crystal, symmetry, system, theory, remark, result
orthorhombic LaMoB4, Pbam, -, ML-r²SCAN, -, electronic permittivity 30
orthorhombic Dy2MnSi3, Fmmm, -, ML-r²SCAN, -, plasma frequency 2.3 eV
rhombohedral antimony (Sb), R-3m, Ti as a dilute alloying solute, ML-r²SCAN+rVV10, -, heat of solution from its element 0.7 eV
GeS monolayer in contact with Al(110), -, -, ML-r²SCAN+rVV10 with HSE06 band edges, this method failed a lab check, electron barrier 0.9 eV